Surrogate-model predictions

L12 ScRh3(111) grown on trigonal Sb2Te(0001)
functional: ML-r2SCAN+rVV10
work of separation: 2.16 J/m²

bcc W(110) grown on tetragonal Ba2SnO4(001)
functional: ML-r2SCAN+rVV10
remark: this method failed a lab check: work of separation
work of separation: 1.03 J/m²

orthorhombic CoB(110) grown on cubic InP(100)
functional: ML-r2SCAN+rVV10
remark: this method failed a lab check: work of separation
work of separation: 3.04 J/m²

cubic Sc3InN(110) grown on orthorhombic Sc2S3(001)
functional: ML-r2SCAN+rVV10
remark: this method failed a lab check: work of separation
work of separation: 1.6 J/m²